* Y6Pt2Se3Te (C2/m): ML-r2SCAN minimum plasma frequency 1.80 eV
* Pt5TeSe3 (P3m1): ML-r2SCAN minimum plasma frequency 3.19 eV
* Ni12Zr3Bi (P4/mmm): ML-r2SCAN minimum plasma frequency 1.18 eV
* BaSr7Cu4As8Au4 (Amm2): ML-r2SCAN minimum plasma frequency 0.32 eV
* Ba3Mg3InFe2Rh (Immm): ML-r2SCAN minimum plasma frequency 1.28 eV
* La2YZn6Pt27 (C2): ML-r2SCAN minimum plasma frequency 2.34 eV
* Ra4SbP (C2/c): ML-r2SCAN+rVV10 minimum plasma frequency 0.82 eV
* LaNGa6 (P4/mmm): ML-r2SCAN minimum plasma frequency 2.83 eV